Estimates, from a fitted model

ML-estimated zero-frequency dielectric constant
YGaSeO$_{6}$ | 11.7
Ca$_{4}$LaEu$_{3}$O$_{10}$ | 18.6
LaInTe$_{3}$PtS | 22.2
Sr2CrGeO6 (C2/m) | 17.7
Na$_{6}$YbB$_{3}$O$_{9}$ | 8.4
Ba0.94Sr0.06Nd2BeO5 (P21/c) | 23.8
DyZrTaO$_{6}$ | 25.4
K$_{3}$GaN$_{4}$O$_{9}$ | 5.4
Fe$_{0.9114}$Ga$_{0.0186}$O | 22.7
NaGa3 | 30.4
MoCl6 | 6.2
MnZrNb$_{2}$O$_{8}$ | 26.0
Ag$_{3}$BMo$_{2}$WO$_{12}$ | 13.4
Cs4CoO3 | 10.2
Pr2MgSnO6 | 18.5
Li$_{3}$SbH$_{6}$C$_{6}$N$_{6}$O$_{3}$ | 5.4
La$_{0.98}$Y$_{1.02}$O$_{3}$ (#206) | 15.7
SrCo3GeO6 | 10.6
CBr | 4.06
CeBiNbO$_{6}$ | 42.9
Ca4GdSb3O10 | 11.7
Eu2Gd3Ga3O12 | 14.4
Si$_{2}$Sb$_{2}$O | 13.0
YbTiNbO$_{6}$ | 27.2
Ba$_{3}$Cr$_{2}$Ni$_{3}$Bi$_{2}$O$_{15}$ | 15.1
Sm2TeSe2 | 17.6
dysprosium indate | 12.4
Ce$_{0.0125}$Ti$_{0.2375}$Zr$_{0.25}$Hf$_{0.25}$Sn$_{0.25}$O$_{2}$ | 28.5
Zn$_{2}$GeO$_{3.96}$S$_{0.04}$ (#148) | 7.2
Ba$_{3}$ScCl$_{9}$ | 9.0
Hf$_{0.9}$Y$_{0.1}$O$_{1.943}$ | 23.7
RbGa$_{2}$V$_{5}$S$_{16}$ | 9.4